Estimates for ideal, clean interfaces

Compound & Functional & Remark & Work of separation per unit area [J/m²] \\
\hline
cubic Cu(100)/cubic BN(110) & ML-predicted r²SCAN+rVV10 & this method failed a lab check: work of separation & 1.45 \\
hexagonal Pd₂Ge(11-21)/monoclinic CoGe(100) & ML-predicted r²SCAN+rVV10 & - & 2.61 \\
I-43d Y2C3(100) on Fm-3m Fe3Al(100) & ML-predicted r²SCAN+rVV10 & - & 3.21 \\
Fm-3m La(110) on P6/mmm LaCu2(10-11) & ML-predicted r²SCAN+rVV10 & - & 1.96 \\
tetragonal LiOH(001)/cubic BaSe(100) & ML-predicted r²SCAN+rVV10 & - & 0.44 \\
trigonal CaMg₂Sb₂(0001)/trigonal BaMg₂As₂(0001) & ML-predicted r²SCAN+rVV10 & - & 1.56 \\
tetragonal FePt(001)/orthorhombic BeAl₂O₄(100) & ML-predicted r²SCAN+rVV10 & this method failed a lab check: work of separation & 2.18 \\
orthorhombic Sr₃P₄(010)/trigonal La₂O₃(01-11) & ML-predicted r²SCAN+rVV10 & - & 0.77 \\